Ge2Si2OS7 in #88
functional: ML-DFT-r2SCAN
phonon cut-off frequency ν_max: 831 cm-1

GaP3O9 (gallium metaphosphate) in #176
functional: ML-DFT-r2SCAN
mass density: 3.12 g/cm^3

ZnSnTeO6 in #102
functional: ML-DFT-r2SCAN
vibrational Helmholtz energy A_vib at 298 K: 48 meV per atom

BeZnAg2B2Se6 in #20
functional: ML-r2SCAN+rVV10
volume per atom: 19.3 Å³/atom